ML estimates for materials that may not exist (not simulated directly).

## a-Se-Pb-In (34 at.% Pb and 12 at.% In, balance Se)
ML-r2SCAN+rVV10 results
remark: a learned potential made the glass
mass per unit volume: 6.8 g/cm³

## Fe-Ni-Zr-B metallic glass (21 at.% Ni, 15 at.% Zr and 10 at.% B, balance Fe)
ML-r2SCAN meta-GGA results
remark: a learned potential made the glass
mass per unit volume: 7.6 g/cm³

## Ca-Ta-Cu metallic glass (15 at.% Ta and 6 at.% Cu, balance Ca)
ML-r2SCAN meta-GGA results
remark: a learned potential made the glass
mass per unit volume: 2.6 g/cm³

## a-Al$_3$S$_2$
ML-r2SCAN+rVV10 results
remark: a learned potential made the glass
mass per unit volume: 2.5 g/cm³